Approximate values from a learned model for real and hypothetical materials (not simulated directly).

LaCdTl3 intermetallic in I4mm
functional: ML-DFT (r2SCAN)
bulk modulus: 48.2 GPa

melt-quenched amorphous Se0.49Ge0.31As0.2
functional: ML-DFT (r2SCAN)
remark: a learned potential made the glass
static dielectric constant ε_0: 12.5

Ir in Fm-3m, dilute Al solute
functional: ML-DFT (r2SCAN)
ΔH_sol (elemental solute reference): -1.69 eV

monolayer PtS2 on VN(100)
functional: ML-r²SCAN+rVV10 with HSE06 band edges
remark: this method failed a lab check
n-type Schottky barrier height: 0.65 eV